Rough figures, taken from calculations and perturbed at random

- InP (F-43m), La_In-V_In pair, q = -3, zinc-blende: approximate r2SCAN (remark: The r2SCAN search in 216 sites also met a path whose top is at only about 1.9 eV) diffusion barrier (in all three dimensions) 2.13 eV
- GaAs (F-43m), Hf migration by the interstitial mechanism, zinc-blende, charge +1, unpaired electrons: 3: approximate r2SCAN (remark: The search reached its limit of time before it had tried every likely hop, so a lower path is likelier than usual; If the spin changes on the way, to 1 unpaired electrons, the barrier in r2SCAN could be as low as 0.88 eV) migration energy (in all three dimensions) 1.8 eV
- SiC (P63mc), vacancy-mediated O diffusion, 4H, on C's site, paired with a vacancy of C, charge +2: approximate HSE06 diffusion barrier (within the (0 0 1) plane) 3.99 eV
- zinc-blende CdTe, Cd-site Zn with an adjacent Cd vacancy in the -2 charge state: approximate r2SCAN migration barrier (in all three dimensions) 1.24 eV